The following values are all machine-learning estimates of the named functional's results, rather than calculations or measurements. Some random noise has been added.

The interstitial binding energy (relative to the existing neutral cluster and a distant neutral interstitial, positive if bound) obtained with estimated HSE06 for the N_i defect attached to the As2V cluster in diamond cubic Si is 3.0 eV.
For Au(001)/MoB₂(101̄4) (rhombohedral MoB₂ type) with Zr at a dose of 7.1e14 cm^-2 between film and substrate (remark: not checked against measurements), we find the estimated r2SCAN film-substrate work of separation (including relaxation, with the impurity remaining on the surface where it is more stable) to be about 2.9 J/m^2.
For a system consisting of single-layer WS₂ with the Ta_W substitutional defect sitting right next to the S vacancy, the estimated HSE06 neutral complex binding energy is 0.22 eV.
Next is Al on Y's site next to interstitial H in cubic Y2O3 (Ia-3), where estimated HSE06 puts the binding energy (positive if they attract) (between neutral defects) at about 1.6 eV.
As for the N-on-Si substitution at the TiSi/SiGe(110) interface (remark: an idealized interface), the interface segregation energy with estimated r2SCAN comes out at -3.2 eV.
With the estimated HSE06 functional, the interstitial trapping energy (energy before capture minus energy after, neutral charge states throughout) for the complex formed when C at an interstitial site joins the vacancy-centred Be3V cluster in diamond-cubic germanium (Fd-3m) works out to 4.2 eV.
Entry for Al substituting for Ge at the HfN (rock salt)/Ge(110) interface (remark: an idealized interface): estimated r2SCAN interfacial dopant segregation energy = 0.60 eV.
System: one S atom in place of a host Si atom at the interface of SiGe(001) with an overlayer of ZrGe₂ (C49) (remark: an idealized interface); functional: estimated r2SCAN; segregation energy: about -1.1 eV.
Estimated Eb (energy released on pairing) for neutral pair from neutral constituents for Pd on Hf's site next to Si on Hf's site in HfZrO4 (Pc, an ordered alloy) (estimated HSE06): 1.2 eV.
Note on substitutional P on the Si site at the buried interface of Zr₅Si₃-covered Si(111) (remark: an idealized interface): segregation energy per atom (most stable interface position minus a position inside the semiconductor) with estimated r2SCAN is -2.03 eV.
